Estimates for ideal, clean interfaces

Q: What does estimated r²SCAN+rVV10 give for P2$_{1}$/c ZrO$_{2}$(110) covered by Pm$\bar{3}$m HoTl(111) (remark: this method failed a lab check: work of separation)?
A: The W$_{sep}$ is 1.8 J m⁻².

Task: estimate the estimated r²SCAN+rVV10 result for Fm$\bar{3}$m Pb(111) covered by Cmcm CaTi$_{2}$O$_{4}$(010).
Answer: W$_{sep}$ 1.3 J m⁻²

Q: What does estimated r²SCAN+rVV10 give for P4/nmm Bi2OS2(001) on Pnnm InS(100)?
A: The W$_{sep}$ is 0.3 J m⁻².

Q: What does estimated r²SCAN+rVV10 give for P-3m1 Ag2F(01-11) on F-43m NiMnSb(110)?
A: The W$_{sep}$ is 1.8 J m⁻².

Q: What does estimated r²SCAN+rVV10 give for the SrF$_{2}$(110)–La(111) interface (remark: this method failed a lab check: a work of adhesion's change between two substrates)?
A: The W$_{sep}$ is 0.9 J m⁻².

Task: estimate the estimated r²SCAN+rVV10 result for HoTl(110) [Pm-3m] grown on RbLaS2(10-14) [R-3m] (remark: this method failed a lab check: work of separation).
Answer: W$_{sep}$ 0.8 J m⁻²

Task: estimate the estimated r²SCAN+rVV10 result for P-3m1 Ta2C(01-11) on P63/mcm Ti5Si3(10-11).
Answer: W$_{sep}$ 3.8 J m⁻²

Task: estimate the estimated r²SCAN+rVV10 result for the rutile-type GeO$_{2}$(101)–RuAl(110) interface (remark: this method failed a lab check: a work of adhesion's change between two substrates).
Answer: W$_{sep}$ 2.9 J m⁻²

Task: estimate the estimated r²SCAN+rVV10 result for Pnma SrRuO3(100) on F-43m CdTe(110) (remark: this method failed a lab check: work of separation).
Answer: W$_{sep}$ 0.7 J m⁻²

Q: What does estimated r²SCAN+rVV10 give for F$\bar{4}$3m TmNiSb(110) covered by Fm$\bar{3}$m TaC(100) (remark: this method failed a lab check: work of separation)?
A: The W$_{sep}$ is 1.9 J m⁻².

Q: What does estimated r²SCAN+rVV10 give for Pm$\bar{3}$m LaPb$_{3}$(111) covered by F$\bar{4}$3m NiMnSb(111)?
A: The W$_{sep}$ is 2 J m⁻².

Q: What does estimated r²SCAN+rVV10 give for Fm$\bar{3}$m NaCl(100) covered by Fd$\bar{3}$m Ti$_{2}$C(100) (remark: this method failed a lab check: work of separation)?
A: The W$_{sep}$ is 0.5 J m⁻².